Hf4AsGe (P4/mcc) | ML-r2SCAN | stiffness coefficient c66 97 GPa